Predictions of a model fitted to DFT for real and hypothetical materials (not first-principles results):

With ML-r2SCAN, we obtain for tetragonal Ag6As6BaRb6Sr2 (#123) an estimated band gap of 0.9 eV.

With ML-r²SCAN+rVV10, we obtain for monoclinic Ag3Br16Li3Mg2Na6 (#5) an estimated band gap of 3.4 eV.

With ML-r2SCAN, we obtain for orthorhombic LaNi5Sn (#62) an estimated band gap of 0.0 eV.

With ML-r²SCAN+rVV10, we obtain for Cd28Sn5GeTe36 (Cm) an estimated band gap of 0.5 eV.